O3 Sc2 Se2 Te1 (C2/m) / ML-r2SCAN+rVV10 / predicted band gap volume deformation potential 1.10 eV
Ba2InCrTe5 (Cmc21) / ML-r2SCAN+rVV10 / predicted band gap volume deformation potential -0.03 eV